1. Al15Bi16InO48 (space group No. 146): ML-r2SCAN meta-GGA shear modulus 71 GPa
2. rhombohedral RbNdSe2 (10-14)/cubic SiC2N4 (110) stack, lattice match 2: ML-r2SCAN+rVV10 (remark: this method failed a lab check) work of separation 0.40 J/m²
3. amorphous In59Hf20Sr15Ge6 oxide: ML-r2SCAN+rVV10 (remark: a learned potential made the glass) formation energy -2.41 eV/atom
4. I4/mmm SrGa4(101) on Pmc21 AlGaN2(010) [wurtzite (10-10)]: ML-r2SCAN+rVV10 with HSE06 band edges (remark: this method failed a lab check) electron barrier 2.00 eV